Values estimated by a neural network for real and hypothetical materials

At the ML-r2SCAN with HSE06's shift level, amorphous Si88Ni12 oxynitride with 42% N (remark: a learned potential made the glass; this method failed a lab check) shows a predicted Tauc-plot optical bandgap of 4.3 eV.
At the ML-r2SCAN with HSE06's shift level, a-Ge9Si56Te35 (remark: a learned potential made the glass; this method failed a lab check) shows a predicted Tauc-plot optical bandgap of 0.9 eV.
According to ML-r2SCAN with HSE06's shift, a-Te0.45Sn0.36Ga0.19O1.905 (remark: a learned potential made the glass; this method failed a lab check) has a predicted Tauc-plot optical bandgap of 3.3 eV.
At the ML-r2SCAN with HSE06's shift level, amorphous Si59B33Al8 oxynitride with 50% N (remark: a learned potential made the glass; this method failed a lab check) shows a predicted Tauc-plot optical bandgap of 5.1 eV.
At the ML-r2SCAN with HSE06's shift level, a-LaOxNy (O:N = 50:50) (remark: a learned potential made the glass; this method failed a lab check) shows a predicted Tauc-plot optical bandgap of 2.6 eV.
According to ML-r2SCAN with HSE06's shift, a-Ge21Sb37Se30Te12 (remark: a learned potential made the glass; this method failed a lab check) has a predicted Tauc-plot optical bandgap of 0.5 eV.
According to ML-r2SCAN with HSE06's shift, amorphous Si76Zr16Co8 oxide (remark: a learned potential made the glass; this method failed a lab check) has a predicted Tauc-plot optical bandgap of 5.6 eV.
According to ML-r2SCAN with HSE06's shift, a-Ge28In10Sb30Te32 (remark: a learned potential made the glass; this method failed a lab check) has a predicted Tauc-plot optical bandgap of 0.3 eV.
At the ML-r2SCAN with HSE06's shift level, a-Ti0.46Ge0.36Ta0.18O2.09 (remark: a learned potential made the glass; this method failed a lab check) shows a predicted Tauc-plot optical bandgap of 4.4 eV.
At the ML-r2SCAN with HSE06's shift level, a-Nb0.42Mg0.39Si0.19O1.82 (remark: a learned potential made the glass; this method failed a lab check) shows a predicted Tauc-plot optical bandgap of 4.5 eV.
According to ML-r2SCAN with HSE06's shift, a-Ge26Sb12Se41Te21 (remark: a learned potential made the glass; this method failed a lab check) has a predicted Tauc-plot optical bandgap of 1.0 eV.
At the ML-r2SCAN with HSE06's shift level, amorphous La68Ti19Si13 oxynitride with 5% N (remark: a learned potential made the glass; this method failed a lab check) shows a predicted Tauc-plot optical bandgap of 4.2 eV.